Task: estimate the ML-r²SCAN+rVV10 result for F4O3Sb2 in Pcca.
Answer: electron density-of-states effective mass 0.5 mₑ

Task: estimate the ML-r²SCAN+rVV10 result for K5Rb5Ga2AgBi5 in Pm.
Answer: electron density-of-states effective mass 0.19 mₑ

Q: What does ML-r²SCAN+U give for Cr2GeO8Se in Cmmm?
A: The electron density-of-states effective mass is 0.6 mₑ.

Task: estimate the ML-r2SCAN meta-GGA result for AgLiN2O6 in P-43m.
Answer: electron density-of-states effective mass 5 mₑ

Task: estimate the ML-r²SCAN+U result for BaF6V2 in P-31m.
Answer: electron density-of-states effective mass 0.5 mₑ

Q: What does ML-r2SCAN meta-GGA give for Rb5Ba3Sr2La5F30 in P-1?
A: The electron density-of-states effective mass is 17 mₑ.

Q: What does ML-r2SCAN meta-GGA give for Ba10O25V6 in P-3?
A: The electron density-of-states effective mass is 12 mₑ.

Q: What does ML-r²SCAN+U give for GeMn3O8 in P2?
A: The electron density-of-states effective mass is 1.9 mₑ.